Crystal & Symmetry & Theory & Lowest plasma frequency ω$_p$ [eV] \\
\hline
orthorhombic La$_6$GaGe$_2$ & Immm & ML-r2SCAN meta-GGA & 1.25 \\
Zr4RhZn3 & R-3m & ML-r2SCAN meta-GGA & 2.58 \\